# Estimates from a network trained on simulations for real and hypothetical materials (not simulated directly)

We ran ML-r²SCAN on a dilute Al impurity in cubic W (space group No. 223) and found that its solution energy E_sol (elemental solute reference) is 0.01 eV.